Predictions of a model fitted to DFT for materials that may not exist (not simulated directly)

Formula; Functional; Schottky barrier Φn [eV]
Pt3Sn(111) on ZnAl2O4(001) (spinel structure); ML-r2SCAN+rVV10 with HSE06 band edges; 3.0
interface between K(110) and SiO₂(100) (rutile type); ML-r2SCAN+rVV10 with HSE06 band edges; 0.9
Ir(001) on CaO(110) (rock salt structure); ML-r2SCAN+rVV10 with HSE06 band edges; 2.5
Ag(111) on AlN(10−10) (wurtzite structure); ML-r2SCAN+rVV10 with HSE06 band edges; 3.2
interface between W(110) and rutile-structured MgF₂(101); ML-r2SCAN+rVV10 with HSE06 band edges; 3.1
Sn(100) on LiCl(001) (rock salt structure); ML-r2SCAN+rVV10 with HSE06 band edges; 4.0
interface between CuPd(110) and M′-fergusonite-structured YTaO₄(010); ML-r2SCAN+rVV10 with HSE06 band edges; 1.5
Ga(010) on SnO2-ended BaSnO3(001) (cubic perovskite structure); ML-r2SCAN+rVV10 with HSE06 band edges; -0.3
interface between La(001) and β-NaFeO2-structured LiGaO₂(100); ML-r2SCAN+rVV10 with HSE06 band edges; 0.6
interface between Re(0001) and wurtzite-structured ZnO(112̄0); ML-r2SCAN+rVV10 with HSE06 band edges; 0.0
interface between Cd(0001) and fluorite-structured BaF₂(110); ML-r2SCAN+rVV10 with HSE06 band edges; 3.5
interface between Bi(0001) and fluorite-structured CaF₂(110); ML-r2SCAN+rVV10 with HSE06 band edges; 5.0
interface between Pt(111) and antifluorite-structured Na₂O(110); ML-r2SCAN+rVV10 with HSE06 band edges; 1.4
interface between Au(001) and monazite-structured LaPO₄(001); ML-r2SCAN+rVV10 with HSE06 band edges; 3.9
interface between Os(0001) and cubic perovskite-structured KTaO₃(110); ML-r2SCAN+rVV10 with HSE06 band edges; 0.0
interface between Cu(001) and rutile-structured MgF₂(100); ML-r2SCAN+rVV10 with HSE06 band edges; 2.6
interface between Al(001) and scheelite-structured SrMoO₄(001); ML-r2SCAN+rVV10 with HSE06 band edges; 0.6
Sn(100) on GeO2(0001) (quartz structure); ML-r2SCAN+rVV10 with HSE06 band edges; 0.3
interface between Cu₃Au(111) and thortveitite-structured Y₂Si₂O₇(110); ML-r2SCAN+rVV10 with HSE06 band edges; 2.7
interface between Cu₃Au(111) and A-type sesquioxide-structured La₂O₃(0001); ML-r2SCAN+rVV10 with HSE06 band edges; 2.5
interface between La(001) and SiO₂(0001) (quartz type); ML-r2SCAN+rVV10 with HSE06 band edges; 1.0
interface between TiN(001) and Hf-terminated orthorhombic perovskite-structured SrHfO₃(101); ML-r2SCAN+rVV10 with HSE06 band edges; 1.6
interface between Co(0001) and rock salt-structured KCl(110); ML-r2SCAN+rVV10 with HSE06 band edges; 2.5
interface between Fe(110) and B-type pentoxide-structured Ta₂O₅(111); ML-r2SCAN+rVV10 with HSE06 band edges; 0.9
interface between In(101) and scheelite-structured PbWO₄(001); ML-r2SCAN+rVV10 with HSE06 band edges; 0.9
interface between Mg(0001) and K2NiF4-structured Sr₂TiO₄(001); ML-r2SCAN+rVV10 with HSE06 band edges; 0.0
interface between Cd(0001) and K-terminated cubic perovskite-structured KMgF₃(001); ML-r2SCAN+rVV10 with HSE06 band edges; 4.8
interface between Co(0001) and B-type pentoxide-structured Ta₂O₅(111); ML-r2SCAN+rVV10 with HSE06 band edges; 1.1
interface between Ba(110) and β-YF3-structured YF₃(010); ML-r2SCAN+rVV10 with HSE06 band edges; 2.0
RuAl(110) on Sc2Si2O7(111) (thortveitite structure); ML-r2SCAN+rVV10 with HSE06 band edges; 2.2
Os(0001) on GeO2(100) (rutile structure); ML-r2SCAN+rVV10 with HSE06 band edges; 0.8
interface between Ni(111) and SnO2-terminated cubic perovskite-structured BaSnO₃(001); ML-r2SCAN+rVV10 with HSE06 band edges; 0.0